{"formula": "hexagonal CaSc₂O₄ (calcium scandium oxide)", "sg": "P-6", "xc": "ML-r²SCAN, quasi-harmonic to first order", "direction-averaged linear expansion coefficient αL(300 K) computed with the r2SCAN functional [ppm/°C]": 10.7}
{"formula": "cubic CoCuP", "sg": "F-43m", "xc": "ML-r²SCAN", "E_f [eV atom⁻¹]": -0.16}
{"formula": "cubic KCl(100)/orthorhombic CaNb₂O₄(100) heterojunction", "xc": "ML-r²SCAN+rVV10 with HSE06 band edges", "hole barrier from KCl into CaNb₂O₄ [eV]": -4.94}
{"formula": "YScO3/Ba0.5Sr0.5TiO3 on CaZr0.5Ge0.5O3(001)", "xc": "an ML model of a dielectric-dependent hybrid + spin-orbit coupling", "remark": "this method failed a lab check", "hole barrier from YScO₃ into Ba₀.₅Sr₀.₅TiO₃ [eV]": -0.25}